{"compound": "amorphous SiO2/HfO2 interface modified by an oxide layer of 75 at.% P and 25 at.% Pr on a cation basis", "method": "ML-DFT (r2SCAN)", "remark": "a learned potential made the glass; this method failed a lab check; the HfO2 is largely crystalline", "threshold shift [V]": -0.513}
{"compound": "amorphous SiO2/HfO2 interface modified by an oxide layer of 50 at.% Ge and 50 at.% V on a cation basis", "method": "ML-DFT (r2SCAN)", "remark": "a learned potential made the glass; this method failed a lab check; the HfO2 is largely crystalline", "threshold shift [V]": -0.179}
{"compound": "amorphous SiO2/HfO2 interface modified by an oxide layer of 75 at.% W and 25 at.% Sc on a cation basis", "method": "ML-DFT (r2SCAN)", "remark": "a learned potential made the glass; this method failed a lab check; the HfO2 is largely crystalline", "threshold shift [V]": -0.156}
{"compound": "stack with Ge oxide between amorphous SiO2 and amorphous HfO2 at a coverage of 10.9×10¹⁴ cations/cm²", "method": "ML-DFT (r2SCAN)", "remark": "a learned potential made the glass; this method failed a lab check; the HfO2 is largely crystalline", "threshold shift [V]": -0.060}
{"compound": "amorphous SiO2/HfO2 with an oxide layer of 75% Ti and 25% Te", "method": "ML-DFT (r2SCAN)", "remark": "a learned potential made the glass; this method failed a lab check; the HfO2 is largely crystalline", "threshold shift [V]": -0.370}
{"compound": "amorphous SiO2/HfO2 interface modified by an oxide layer of 75 at.% Y and 25 at.% Eu on a cation basis", "method": "ML-DFT (r2SCAN)", "remark": "a learned potential made the glass; this method failed a lab check; the HfO2 is largely crystalline", "threshold shift [V]": -0.406}
{"compound": "amorphous SiO2/HfO2 gate stack with 3.6×10¹⁴ cations/cm² in its 50% Nd–50% U oxide dipole layer", "method": "ML-DFT (r2SCAN)", "remark": "a learned potential made the glass; this method failed a lab check; the HfO2 is largely crystalline", "threshold shift [V]": -0.281}
{"compound": "amorphous SiO2/HfO2 interface modified by an oxide layer of 75 at.% Sn and 25 at.% Zr on a cation basis", "method": "ML-DFT (r2SCAN)", "remark": "a learned potential made the glass; this method failed a lab check; the HfO2 is largely crystalline", "threshold shift [V]": -0.057}